Surrogate-model predictions

cubic diamond (C), Si on the C sublattice adjacent to interstitial Li by estimated HSE06 -> energy released by the reaction Si_C(0) + Li_i(0) → Si_C–Li_i(0) 0.49 eV
Si3N4, C_N + V_N complex, q = 0, β-phase by ML-r2SCAN -> diffusion barrier 4.79 eV
zinc-blende BAs, extra, interstitial H atom beside substitutional Ti on the B sublattice by surrogate HSE06 (remark: shallow levels aren't counted) -> transition level for 0/-1 relative to the VBM 1.77 eV
wurtzite GaN, first-neighbour pair formed by an extra Ni atom between lattice sites and the In_Ga substitutional defect by estimated HSE06 -> binding energy of the complex formed via In_Ga(0) + Ni_i(+2) → In_Ga–Ni_i(+2) 0.02 eV
rutile SnO2, nearest-neighbour configuration of substitutional Se on the O site and Nb at a site normally held by Sn by ML-predicted HSE06 (remark: shallow levels aren't counted) -> transition level above valence band (+5/+3) 0.34 eV
corundum (Al2O3), Ag_Al substitution paired with silicon in place of one aluminum atom by ML-estimated HSE06 -> binding energy of the 0 complex 0.75 eV
anatase TiO2 (I41/amd), first-neighbour pair formed by the Cr interstitial and the Br-on-O substitution by ML-estimated HSE06 -> binding energy in the neutral charge state 0.09 eV
c-Si, complex of an O_Si substitution and Pt in place of one Si atom by estimated HSE06 -> pair binding energy at total charge -1 1.92 eV